At the ML-r2SCAN+rVV10 with HSE06 band edges level, the interface between Al3Sc(111) and LiTaO3(11−20) shows an n-type SBH of 0.90 eV.

According to ML-r2SCAN+rVV10 with HSE06 band edges, the interface between Cu3Au(111) and LaScO3(001) has an n-type SBH of 2.68 eV.

At the ML-r2SCAN+rVV10 with HSE06 band edges level, the interface between Ag(111) and α-cristobalite-structured SiO2(101) shows an n-type SBH of 3.64 eV.

According to ML-r2SCAN+rVV10 with HSE06 band edges, the interface between Pd(001) and KCl(110) has an n-type SBH of 2.85 eV.

According to ML-r2SCAN+rVV10 with HSE06 band edges, the interface between Cu(111) and Sr-terminated SrZrO3(010) has an n-type SBH of 2.11 eV.

According to ML-r2SCAN+rVV10 with HSE06 band edges, the interface between Sb(0001) and Sr-terminated SrHfO3(101) has an n-type SBH of 3.75 eV.

At the ML-r2SCAN+rVV10 with HSE06 band edges level, the interface between K(110) and β-gallia-structured Ga2O3(100) shows an n-type SBH of -0.31 eV.

At the ML-r2SCAN+rVV10 with HSE06 band edges level, the interface between Ni(111) and LiCl(110) shows an n-type SBH of 3.70 eV.

At the ML-r2SCAN+rVV10 with HSE06 band edges level, the interface between Fe(110) and MgCO3(10−14) shows an n-type SBH of 2.51 eV.

According to ML-r2SCAN+rVV10 with HSE06 band edges, the interface between Pd(001) and Al-terminated LiAlO2(101) has an n-type SBH of 3.73 eV.

According to ML-r2SCAN+rVV10 with HSE06 band edges, the interface between V(110) and B2O3(01−11) has an n-type SBH of 3.23 eV.

According to ML-r2SCAN+rVV10 with HSE06 band edges, the interface between Ti(0001) and AlF3(01−12) has an n-type SBH of 2.94 eV.

According to ML-r2SCAN+rVV10 with HSE06 band edges, the interface between Ni(111) and BaF2(110) has an n-type SBH of 3.72 eV.

At the ML-r2SCAN+rVV10 with HSE06 band edges level, the interface between Cu(111) and LaPO4(010) shows an n-type SBH of 3.62 eV.

According to ML-r2SCAN+rVV10 with HSE06 band edges, the interface between CuPd(110) and SrO-terminated SrTiO3(001) has an n-type SBH of 1.47 eV.

At the ML-r2SCAN+rVV10 with HSE06 band edges level, the interface between Pt(001) and CaO(110) shows an n-type SBH of 2.71 eV.